Surrogate-model predictions

Q: What does estimated HSE06 give for Si on Al's site next to interstitial Cr in rhombohedral LaAlO3?
A: The binding energy when E_F lies at mid-gap is 0 eV.

Task: estimate the estimated HSE06 result for F on O's site next to S on O's site in hexagonal GeO2.
Answer: binding energy (positive if they attract) (F_O(+1) + S_O(+1) → F_O–S_O(+2)) -0.23 eV

Task: estimate the surrogate HSE06 result for a single Cu interstitial with Cl on the O sublattice as its nearest neighbour in rutile SnO2 [P42/mnm].
Answer: binding energy of the complex formed via Cl_O(+1) + Cu_i(+2) → Cl_O–Cu_i(+3) -0.61 eV

Task: estimate the ML-estimated HSE06 result for the S_C-Se_Si pair in 3C-SiC [F-43m].
Answer: binding energy (positive if they attract) (between neutral defects) 0.67 eV

Q: What does ML-estimated HSE06 give for the Sn_Cd-Cu_i complex in zinc-blende CdTe [F-43m]?
A: The binding energy (attraction positive) for Sn_Cd(0) + Cu_i(+1) → Sn_Cd–Cu_i(+1) is 0.29 eV.

Q: What does ML-HSE06 give for the Cl_i-Cu_i complex in diamond cubic Si?
A: The binding energy at E_F = the valence band's top is -0.06 eV.

Q: What does estimated HSE06 give for substitutional Sn on the Al site next to an extra Na atom between lattice sites in α-Al2O3?
A: The stabilization energy of the pair in Sn_Al(-1) + Na_i(+1) → Sn_Al–Na_i(0) is 0.85 eV.

Task: estimate the surrogate HSE06 result for the H_i defect in the first coordination shell of a single Ni interstitial in fluorite CaF2.
Answer: energy released by the reaction H_i(-1) + Ni_i(0) → H_i–Ni_i(-1) 0.42 eV

Task: estimate the ML-predicted HSE06 result for the Al_Si-Zn_Si pair in sinoite (Si2N2O).
Answer: binding energy for all-neutral constituents 0.66 eV

Q: What does ML-HSE06 give for one La atom in place of a host Ga atom adjacent to the Si_Ga substitutional defect in wurtzite GaN?
A: The binding energy evaluated at mid-gap is 0.21 eV.

Task: estimate the ML-estimated HSE06 result for the Ti-on-Hf substitution with the Na-on-Hf substitution as its nearest neighbour in monoclinic HfO2 [P21/c].
Answer: reaction energy gain for Na_Hf(+1) + Ti_Hf(0) → Na_Hf–Ti_Hf(+1) 0.37 eV

Task: estimate the ML-HSE result for a pair made of a vanadium interstitial and a Ga-on-O substitution in bixbyite Sc₂O₃.
Answer: E_b (> 0 is attractive) for neutral defects 2.82 eV

Task: estimate the ML-HSE06 result for Ta at a site normally held by Hf immediately neighbouring Ti occupying one Hf site in Hf0.5Zr0.5O2 in hafnia's polar orthorhombic form, with Hf and Zr in alternate (001) planes.
Answer: binding energy (positive if they attract) (Ta_Hf(-1) + Ti_Hf(-1) → Ta_Hf–Ti_Hf(-2)) 0.09 eV

Task: estimate the ML-HSE06 result for O on C's site next to Sb on C's site in C [Fd-3m].
Answer: binding energy, neutral complex from neutral partners 5.8 eV

Q: What does ML-predicted HSE06 give for a nearest-neighbor pair of interstitial copper and magnesium substituting for gallium in zinc-blende GaAs?
A: The binding energy at E_F = mid-gap is 0.5 eV.

Q: What does surrogate HSE06 give for S on the O site paired with an O atom at an interstitial site in hexagonal La2O3 [P-3m1]?
A: The fixed-charge binding energy for S_O(+6) + O_i(0) → S_O–O_i(+6) is 2.28 eV.

Task: estimate the ML-estimated HSE06 result for one Hf atom in place of a host Cu atom immediately neighbouring the In-on-Cu substitution in cuprite Cu2O.
Answer: binding energy (positive if they attract) (Fermi level at the valence band's top) -0.29 eV

Q: What does estimated HSE06 give for substitutional Sn on the Si sublattice paired with an extra, interstitial Fe atom in β-Si3N4?
A: The binding energy (positive if they attract) (Sn_Si(0) + Fe_i(+1) → Sn_Si–Fe_i(+1)) is 0.22 eV.

Task: estimate the ML-estimated HSE06 result for Cl on the O sublattice immediately neighbouring one P atom in place of a host O atom in monoclinic ZrO2.
Answer: binding energy when E_F lies at the host's own trapped hole's level -1.13 eV

Q: What does surrogate HSE06 give for Ca on In's site next to interstitial Ni in bixbyite In2O3 [Ia-3]?
A: The charge-neutral pair binding energy is 2.61 eV.

Q: What does ML-HSE06 give for Ca occupying one Ga site adjacent to a single K atom replacing Ga in β-Ga2O3?
A: The neutral complex dissociation energy is 0.98 eV.

Q: What does surrogate HSE06 give for the Al_In-Se_P pair in zinc-blende InP [F-43m]?
A: The defect-pair binding energy for Al_In(0) + Se_P(+1) → Al_In–Se_P(+1) is -0.05 eV.

Q: What does estimated HSE06 give for a nearest-neighbor pair of Sc on the Al site and a P_Al substitution in wurtzite AlN?
A: The binding energy (positive if they attract) (P_Al(0) + Sc_Al(0) → P_Al–Sc_Al(0)) is 0.49 eV.

Q: What does ML-predicted HSE06 give for Ba on the Ti site paired with Y on the Ti site in rutile TiO2?
A: The fixed-charge binding energy (q = -3) is -0.09 eV.

Task: estimate the ML-predicted HSE06 result for a Ta_W substitution paired with an extra, interstitial Co atom in bulk 2H-WSe2.
Answer: reaction energy gain for Ta_W(-1) + Co_i(+1) → Ta_W–Co_i(0) 0.51 eV

Q: What does ML-estimated HSE06 give for a complex of Ba in place of one Ti atom and Sc in place of one Ti atom in tetragonal SrTiO3?
A: The binding energy (attraction positive) for Ba_Ti(-2) + Sc_Ti(-1) → Ba_Ti–Sc_Ti(-3) is -0.22 eV.

Q: What does ML-estimated HSE06 give for the C_i defect in the first coordination shell of the Fe_Y substitutional defect in cubic Y2O3 [Ia-3]?
A: The pair binding energy for a Fermi level at the conduction band's bottom is -0.01 eV.

Task: estimate the ML-predicted HSE06 result for As on Mg's site next to interstitial Cl in periclase (MgO).
Answer: Fermi-level-dependent binding energy at the conduction band's bottom 0.74 eV

Task: estimate the ML-estimated HSE06 result for W at a B site beside a N_B substitution in h-BN [P63/mmc].
Answer: binding energy of the pair in charge state +3 -0.33 eV

Q: What does ML-estimated HSE06 give for a nearest-neighbor pair of Na in place of one Sn atom and Al at a Sn site in litharge-type SnO?
A: The binding energy (positive if they attract) (Fermi level at mid-gap) is 0.34 eV.

Q: What does estimated HSE06 give for the Nb_Mo-Mn_i complex in bulk 2H-MoS2?
A: The binding energy (positive if they attract) (Fermi level at the valence band's top) is 0.98 eV.

Task: estimate the ML-predicted HSE06 result for one Ge atom in place of a host Zn atom immediately neighbouring a single Cu atom replacing Zn in wurtzite ZnO.
Answer: pair binding energy for a Fermi level at the valence band's top 0.01 eV